Output of a DFT surrogate for real and hypothetical materials (not calculations).

Within ML-r2SCAN, TiCrMgS4 (Pmma) is found to have a plasma frequency of 0.63 eV.

Within ML-r2SCAN, Ba2TeGa3Al4 (P-4m2) is found to have a plasma frequency of 3.99 eV.

Ti4ScP5 (P63/mmc) was studied in ML-r2SCAN+rVV10, where its plasma frequency equals 2.86 eV.

Within ML-r2SCAN+rVV10, Pd5Ga3V2Sr5 (C2) is found to have a plasma frequency of 1.74 eV.